ML-r2SCAN+U predicts that Ba3CuMnO6 in C2/c has an estimated band gap of 1.74 eV.
ML-r2SCAN+rVV10 predicts that Ba18HI2Br6N9 in P4/mmm has a hole mass of 1.26 m_e.